Approximate values from a learned model for possibly hypothetical materials (not calculations).

| Crystal | Symmetry | Functional | Solar absorptivity of the opaque material [%] |
|---|---|---|---|
| Sc2RuB2 | P4/mnc | ML-r²SCAN | 47 |
| tetragonal Zn4ScSe5 | No. 139 | ML-r2SCAN+rVV10 | 71 |